Output of a DFT surrogate for real and hypothetical materials

1. SrPtSi2 (R-3m): ML-DFT (r2SCAN) predicted band gap 0.00 eV
2. C5H3Ag2N2O5V (P1): ML-r2SCAN+rVV10 predicted band gap 1.78 eV
3. MgIrSi (Pnma): ML-DFT (r2SCAN) predicted band gap 0.00 eV
4. Cs₆La₂Al₃Te₃O₉F₁₅ (P1): ML-DFT (r2SCAN) predicted band gap 4.73 eV
5. Li₂UTiO₆ (Pm): ML-DFT (r2SCAN) predicted band gap 2.16 eV
6. Cu₃B₇O₁₂ (F4̄3c): ML-r2SCAN+U+rVV10 predicted band gap 2.31 eV
7. Ba3BiTe2O9 (P-3m1): ML-DFT (r2SCAN) predicted band gap 0.00 eV
8. Nb₃Fe₃B₁₄As₅P₁₂ (C2/c): ML-DFT (r2SCAN) predicted band gap 0.25 eV